Surrogate-model predictions

Formula, Symmetry, Case, Theory, Remark, Result
ZrSiO4, I41/amd, nearest-neighbour configuration of the Ti-on-Zr substitution and the Mo-on-Si substitution, ML-predicted HSE06, -, binding energy associated with Mo_Si(-1) + Ti_Zr(-2) → Mo_Si–Ti_Zr(-3) 0.09 eV
hexagonal BN, -, Sn substituting for B as a nearest neighbour of F at an interstitial site, estimated HSE06, -, binding energy (positive if they attract) (Sn_B(0) + F_i(-1) → Sn_B–F_i(-1)) 1.14 eV
zinc-blende GaP, F-43m, interstitial C atom and a single As atom replacing P on neighbouring sites, ML-HSE06, shallow levels aren't counted, ε(-1/-2) referenced to the valence band edge 1.78 eV
diamond cubic Si, Fd-3m, N_i-Si_i complex, ML-HSE06, -, binding energy (positive if they attract) (N_i(0) + Si_i(+1) → N_i–Si_i(+1)) 3.5 eV
alpha-quartz SiO2, -, first-neighbour pair formed by the Cu_i defect and a single Na interstitial, ML-HSE06, -, binding energy when E_F lies at mid-gap -0.97 eV
"crystalline InGaZnO4, with Ga and Zn ordered in rows", -, nearest-neighbor pair of a Cr_i interstitial and Hf replacing a Ga atom, ML-predicted HSE06, -, neutral-state association energy 0.28 eV
β-Ga2O3, C2/m, C-on-O substitution adjacent to an empty Ga lattice site, ML-predicted HSE06, -, binding energy for all-neutral constituents 5.95 eV
HfZrO4, Pc, "Al on Zr's site next to W on Hf's site, an ordered alloy", surrogate HSE06, shallow levels aren't counted, E(-1/-2) − E_VBM 4.86 eV